Task: estimate the ML-r2SCAN shifted to the HSE06 gap+SOC result for Cs3Bi(PO4)2 (P-3m1).
Answer: 589 nm birefringence 0.0094

Task: estimate the ML-r2SCAN shifted to the HSE06 gap result for YGdCu2O2S2 (P1).
Answer: 589 nm birefringence 0.126

Q: What does ML-r2SCAN shifted to the HSE06 gap give for NaPt(SO4)2 (C2/m)?
A: The 589 nm birefringence is 0.174.

Q: What does ML-r2SCAN+rVV10 shifted to the HSE06 gap give for C18H36Cl4N8O6Nb (P-1)?
A: The 589 nm birefringence is 0.145.

Task: estimate the ML-r2SCAN+U shifted to the HSE06 gap result for AsP2S5F (R3).
Answer: 589 nm birefringence 0.40

Q: What does ML-r2SCAN shifted to the HSE06 gap give for K2In3Ag2GeTe19 (Fddd)?
A: The 589 nm birefringence is 0.61.

Q: What does an ML model of an independent-particle absorption spectrum (r2SCAN, shifted to HSE06's gap) give for Si3O2Br6 (C2/c)?
A: The 589 nm birefringence is 0.086.

Q: What does ML-r2SCAN shifted to the HSE06 gap give for the nickel palladium fluoride NiPdF5 (C2/c)?
A: The 589 nm birefringence is 0.81.

Task: estimate the ML-r2SCAN+U shifted to the HSE06 gap result for Co3BiO8 (Cc).
Answer: 589 nm birefringence 0.47

Task: estimate the ML-r2SCAN shifted to the HSE06 gap+SOC result for CsRb2Li6Ac3Bi6 (P222).
Answer: 589 nm birefringence 0.28

Task: estimate the ML-r2SCAN shifted to the HSE06 gap result for Zn3B2O6 (Pbam).
Answer: 589 nm birefringence 0.053

Task: estimate the ML-r2SCAN shifted to the HSE06 gap result for Bi2OF4 (P42/mnm).
Answer: 589 nm birefringence 0.043

Task: estimate the ML-r2SCAN+rVV10 shifted to the HSE06 gap result for Y3CrSe6 (Pnnm).
Answer: 589 nm birefringence 0.26

Q: What does ML-r2SCAN+rVV10 shifted to the HSE06 gap give for C14H14O4 (C2)?
A: The 589 nm birefringence is 0.27.

Q: What does ML-r2SCAN shifted to the HSE06 gap give for ordered Cs1.5Rb0.5CdH4 (P-3m1)?
A: The 589 nm birefringence is 0.0114.

Task: estimate the ML-r2SCAN+U shifted to the HSE06 gap result for BaCo2As2O8 (Pnnm).
Answer: 589 nm birefringence 0.0250